Surrogate-model predictions for materials that may not exist (not calculations)

- hexagonal Co (0001)/rhombohedral TlErS2 (0001): ML-r²SCAN+rVV10 (remark: this method failed a lab check) work of separation 0.68 J/m^2
- glassy Se0.43As0.35Te0.17Ga0.05: ML-r²SCAN+D3 (remark: a learned potential made the glass) ΔE_f -0.05 eV per atom
- VNiP2 in Pnma: ML-r²SCAN modulus of rigidity (G) 110 GPa
- Si0.90625Sn0.09375/Si0.25Ge0.75 on Si0.6875Ge0.3125(001): ML-HSE06 + spin-orbit coupling (remark: this method failed a lab check) valence band offset (first layer relative to the second layer) -0.40 eV
- RbAg2VO4 in I-42m: ML-HSE static ε_r 8.7
- AgCdF3 in Pnma, interstitial F, in the growth that favours it most: ML-r²SCAN with HSE06 band edges (remark: further charges may be stable) defect formation energy E^f for a mid-gap Fermi level 0.53 eV
- K3Pr2(BO3)3 in P21/c, (100) surface: ML-r²SCAN (remark: 4f levels left out) valence band maximum below the vacuum level 4.19 eV
- 1L-BiOI supported on Ir (110): ML-r²SCAN+rVV10 unrelaxed work of separation W_sep 0.97 J/m^2